Estimated by a model fitted to DFT

* zinc-blende AlAs (F-43m), Hf on Al's site next to interstitial Ni: surrogate HSE06 (remark: shallow levels aren't counted) (1+/0) defect level above the top of the valence band 1.86 eV